Predictions of a model fitted to DFT for real and hypothetical materials (not first-principles results)

Compound, Symmetry, Method, Shear modulus [GPa]
NaGdTaPaO7, Imma, ML-r2SCAN, 77
Y4Ta3B7, R-3m, ML-r2SCAN, 85
ScTiN2, "R-3m, no. 166", ML-r2SCAN, 193
La7Ta13Nb2Rh21, "I4_1/a, no. 88", ML-r2SCAN, 49.0